| formula | symmetry | system | theory | remark | result |
|---|---|---|---|---|---|
| TaC/GaAs (100) | - | - | ML-DFT-r2SCAN | - | areal energy density of the interface 1.28 J/m^2 |
| MnAs/c-BN (110) | - | - | ML-DFT-r2SCAN | - | areal energy density of the interface 4.31 J/m^2 |
| film of Rh (001) on InTaO₄ (010) | - | - | ML-r²SCAN+rVV10 with HSE06 band edges | - | n-type barrier height 2.00 eV |
| Ba2RhO4 | I41/acd | (101) surface | ML-DFT-r2SCAN | - | DFT-r2SCAN adsorption energy of atomic hydrogen -1.30 eV |
| amorphous C91B5N4 at 3.057 g/cm³ | - | - | ML-r²SCAN+rVV10 | a learned potential made the glass | Young modulus 668 GPa |
| amorphous Ge41Se43Te16 | - | - | ML-r²SCAN+rVV10 | a learned potential made the glass | mass density 4.76 g/cm³ |
| non-crystalline Fe₀.₈₄Si₀.₀₈Nb₀.₀₈ | - | - | ML-DFT-r2SCAN | a learned potential made the glass | formation energy per atom (E_form) 0.06 eV per atom |
| HgCdTe₂ (100) [zincblende (110)] contacted by TiAl (101) | - | - | ML-r²SCAN+rVV10 with HSE06 band edges | this method failed a lab check | n-type barrier height -0.52 eV |
| Fr₂NaAlF₆ | R3̄m | - | ML-DFT-r2SCAN | without LO-TO splitting | highest phonon wavenumber at q = 0 (without LO–TO splitting) 588 cm-1 |
| Ga₇Si₇SbAs₈ | Pmn2₁ | - | ML-DFT-r2SCAN | - | effective mass of holes 0.37 mₑ |
| Ac₂Y₂SeSO₄ | R3 | native O interstitial | ML-DFT-HSE06 | further charges may be stable | ε(0/−) − E_v 1.38 eV |
| P6/mmm YCu5(10-10) on R-3m NaTmS2(0001) | - | - | ML-r²SCAN+rVV10 with HSE06 band edges | this method failed a lab check; 4f levels left out | n-type barrier height 0.47 eV |